{"compound": "BaMgF6", "space_group": "R-3m", "method": "ML-HSE06", "predicted band gap Eg [eV]": 0.83}
{"compound": "monoclinic MnIn₂O₅", "space_group": "C2/c", "method": "ML-HSE06", "predicted band gap Eg [eV]": 2.80}
{"compound": "triclinic SrMg₈Be₃Se₁₂", "space_group": "P1", "method": "ML-HSEsol", "predicted band gap Eg [eV]": 3.58}
{"compound": "monoclinic Cs₂AcYCd₂Se₆", "space_group": "Cm", "method": "ML-HSE06", "predicted band gap Eg [eV]": 2.77}
{"compound": "tetragonal Li₈Ca₇ZrSN₈", "space_group": "I4₁md", "method": "ML-GW (G0W0@r2SCAN)", "predicted band gap Eg [eV]": 3.36}
{"compound": "Rb2Si2NpSe6", "space_group": "C2/m", "method": "ML-HSE06", "predicted band gap Eg [eV]": 2.13}
{"compound": "monoclinic (CH₃F)₂(Cl₂)", "space_group": "P2₁/c", "method": "ML-HSE06", "predicted band gap Eg [eV]": 6.51}
{"compound": "monoclinic PtAu₂O₆", "space_group": "P2/m", "method": "ML-HSE06", "predicted band gap Eg [eV]": 0.46}
{"compound": "monoclinic CaBaF₅", "space_group": "C2/c", "method": "ML-HSE06", "predicted band gap Eg [eV]": 1.86}
{"compound": "hexagonal Cr(IO₃)₃", "space_group": "P6₃", "method": "ML-GW (G0W0@HSE06)", "predicted band gap Eg [eV]": 5.02}
{"compound": "tetragonal Zn₂InNbAs₄", "space_group": "I4̄2m", "method": "ML-DD-r2SCANH with spin-orbit coupling", "predicted band gap Eg [eV]": 1.02}
{"compound": "triclinic Si₁₁H₉F₂N₃O", "space_group": "P1̄", "method": "ML-HSE06", "predicted band gap Eg [eV]": 2.93}
{"compound": "monoclinic C₂₁H₂₁ClO₃In", "space_group": "P2₁", "method": "ML-HSE06", "predicted band gap Eg [eV]": 3.67}
{"compound": "rhombohedral RbTe₃O₆F", "space_group": "R3̄", "method": "ML-HSE06", "predicted band gap Eg [eV]": 4.51}
{"compound": "trigonal ordered Cs₀.₅Na₀.₅ZnP", "space_group": "P3̄m1", "method": "ML-HSE06", "predicted band gap Eg [eV]": 1.53}
{"compound": "orthorhombic La₂Al₄O₈(O₂)", "space_group": "Pnnm", "method": "ML-HSE06", "predicted band gap Eg [eV]": 4.89}
{"compound": "orthorhombic RaMgDy₄O₈", "space_group": "Pmc2₁", "method": "ML-PBE0", "remark": "4f levels left out", "predicted band gap Eg [eV]": 5.85}
{"compound": "TiVO4", "space_group": "Cmmm", "method": "ML-HSE06", "predicted band gap Eg [eV]": 2.19}
{"compound": "monoclinic ordered CuIn₀.₅Al₀.₅TeSe", "space_group": "C2", "method": "ML-HSE06", "predicted band gap Eg [eV]": 1.35}
{"compound": "orthorhombic Lu₇Fe₂F₂₈", "space_group": "Pca2₁", "method": "ML-HSE06", "predicted band gap Eg [eV]": 2.63}
{"compound": "cubic TaAg₃Po₄", "space_group": "P4̄3m", "method": "ML-HSE06", "predicted band gap Eg [eV]": 1.51}
{"compound": "cubic Sc₅In₉Rh₂O₁₆", "space_group": "Fd3̄m", "method": "ML-HSE06", "predicted band gap Eg [eV]": 1.65}
{"compound": "triclinic CuCrHfS₄", "space_group": "P1̄", "method": "ML-HSE06", "predicted band gap Eg [eV]": 1.36}
{"compound": "triclinic Gd₆Tc₂Sn₄O₂₁", "space_group": "P1̄", "method": "ML-HSE06", "predicted band gap Eg [eV]": 3.15}